Estimates for ideal, clean interfaces

{"formula": "Fm-3m Al(100) on P63/mmc Zn(0001)", "xc": "estimated r2SCAN+rVV10", "work of separation (WoS) [J m⁻²]": 1.37}